README: all listed values are machine-learned estimates of what the stated method would give and should not be cited as calculations or measurements. Some random noise has been added.

In ML-estimated r2SCAN, the bulk-to-interface segregation energy associated with an interstitial Pd atom at the Mo2N/Ge(001) interface (remark: an idealized interface) is -1.3 eV.
We consider the Ti (hcp)/SiGe(001) heterointerface hosting P substituting for Si (remark: an idealized interface), for which the ML-estimated r2SCAN segregation energy (final minus initial energy as the dopant leaves the semiconductor interior for the best interface site) is -1.5 eV.
ML-estimated r2SCAN | the Bi-on-Si substitution at the SiGe(001) face beneath a layer of Cr (remark: an idealized interface) | segregation energy (negative when the best interface site is more stable than a site inside the semiconductor) | -0.88 eV
If you need the interfacial dopant segregation energy for interstitial Zn in the interfacial region of ZrVSi (relaxed from COD 9008332)/Si(110) (remark: an idealized interface), ML-estimated r2SCAN gives about -1.9 eV.
The entry for one Ni atom in an interstitial position at the junction of FeB4 and Si(110) (remark: an idealized interface) records the ML-estimated r2SCAN best-site segregation energy as -1.79 eV.
For the segregation energy per atom (most stable interface position minus a position inside the semiconductor) for the amorphous Sc0.8Y0.2O1.5/Si(001) heterointerface hosting Sb occupying one Si site (remark: an idealized interface; a learned potential made the glass), the ML-estimated r2SCAN value is about -0.3 eV.
Note on the P_Ge substitutional defect at the plane of contact between TiSi2 (C54) and Ge(110) (remark: an idealized interface): interfacial segregation energy with ML-estimated r2SCAN is -1.13 eV.
Using ML-estimated r2SCAN, we find that the segregation energy (energy change on moving the dopant from inside the semiconductor to its most stable interface site) for the Al/Si(111) heterointerface hosting a single Ge atom replacing Si (remark: an idealized interface) is about -0.3 eV.
In ML-estimated r2SCAN, the bulk-to-interface segregation energy associated with TiAl2 on Si(001) with an interstitial Pd atom at the interface (remark: an idealized interface) is -1.5 eV.
